# Output of a DFT surrogate for real and hypothetical materials

compound, space group, theory, highest zone-center longitudinal optical phonon frequency [cm⁻¹]
Li2PtO2, Immm, ML-r2SCAN meta-GGA, 674
Rb4P2S7, "C2/c, monoclinic", ML-r2SCAN meta-GGA, 621
CaBeSe2, R-3m, ML-r2SCAN meta-GGA, 507
C8H17N3O4, P21, ML-r2SCAN meta-GGA, 3492
RhRuF6, R-3, ML-r2SCAN+U, 617
gallium arsenate, "C2/m, monoclinic", ML-r2SCAN meta-GGA, 908
Li3NbTe2Se2, "Cmm2, orthorhombic", ML-r2SCAN+rVV10, 403
Sr5Ca3Se8, R-3m, ML-r2SCAN+rVV10, 239
Na2UBr2Cl4, Pbam, ML-r2SCAN+U, 289
Cd2Sr2P2O, "I4/mmm, tetragonal", ML-r2SCAN+rVV10, 447
lithium metaphosphate, "P2_1/m, monoclinic", ML-r2SCAN meta-GGA, 1327
SrSi(PO4)2, "C2/c, monoclinic", ML-r2SCAN meta-GGA, 1269
Mg14CaNiO16, "P4/mmm, tetragonal", ML-r2SCAN+U, 696
Cr4H7O8F, P21/c, ML-r2SCAN+rVV10, 3403
ZrGe2Te6, "P-1, triclinic", ML-r2SCAN meta-GGA, 255
BaFeF4, "Cmc2_1, orthorhombic", ML-r2SCAN meta-GGA, 500
potassium metavanadate, "P2_1/m, monoclinic", ML-r2SCAN meta-GGA, 1039
Ca2InGaSe5, "Cmc2_1, orthorhombic", ML-r2SCAN meta-GGA, 301
Sc3BiB2O8F2, "P3, trigonal", ML-r2SCAN meta-GGA, 1274
Na2CoW2O8, "P3, trigonal", ML-r2SCAN+U, 925
MgPtWO6, P-31c, ML-r2SCAN meta-GGA, 786
Zn2LaGaO5, "Cmc2_1, orthorhombic", ML-r2SCAN meta-GGA, 685
BABF, "P-62c, hexagonal", ML-r2SCAN meta-GGA, 1357
BaAlGe5O2N7, "P1, triclinic", ML-r2SCAN meta-GGA, 969